Surrogate-model predictions

cubic Y2O3 in Ia-3, H_i-H_i pair | surrogate HSE06 | binding energy (positive if they attract) (H_i(-1) + H_i(-1) → H_i–H_i(-2)): -0.29 eV
β-Ga2O3, vacancy of Ga next to interstitial Li | ML-predicted HSE06 | charge-conserving binding energy for v_Ga(-1) + Li_i(+1) → v_Ga–Li_i(0): 1.69 eV
α-Al2O3, first-neighbour pair formed by substitutional Sn on the Al site and the Ca-on-Al substitution | estimated HSE06 (remark: shallow levels aren't counted) | ε(+1/0) above the valence band maximum: 0.66 eV
Si in Fd-3m, interstitial chromium diffusion, diamond-cubic, charge 0 | surrogate HSE06 | hopping barrier for long-range diffusion: 1.02 eV